# Estimates from a network trained on simulations (not simulated directly)

| compound | symmetry | method | result |
|---|---|---|---|
| Sr2MgPd9Zn2 | C222 | ML-r2SCAN meta-GGA | absorption of a small sphere in water (700 to 1350 nm) 5.7 μm²/μm³ |
| MgSe0.8125S0.1875/ZnTe0.25Se0.75 interface, pseudomorphic on InP(001) | - | ML-HSE06+SOC | predicted second layer's gap 1.8 eV |
| MoMg6 | C2/m | ML-r2SCAN meta-GGA | lead of parallel spins over the best other order -4 meV per magnetic atom |
| O2RhPt3 | P4/mmm | ML-r2SCAN meta-GGA | colour CIELAB (L*) 81 |